{"compound": "monolayer BiOI on a 1T-TaSe2 electrode", "method": "ML-r2SCAN+rVV10 with HSE06 band edges", "remark": "this method failed a lab check", "electron Schottky barrier [eV]": 0.20}
{"compound": "monolayer BiOBr on a TiC(100) electrode", "method": "ML-r2SCAN+rVV10 with HSE06 band edges", "remark": "this method failed a lab check", "electron Schottky barrier [eV]": -0.20}
{"compound": "monolayer PtSe2 on NiAl(110)", "method": "ML-r2SCAN+rVV10 with HSE06 band edges", "remark": "this method failed a lab check", "electron Schottky barrier [eV]": 1.02}
{"compound": "monolayer MoTe2 on a Pd(110) electrode", "method": "ML-r2SCAN+rVV10 with HSE06 band edges", "remark": "this method failed a lab check", "electron Schottky barrier [eV]": 0.85}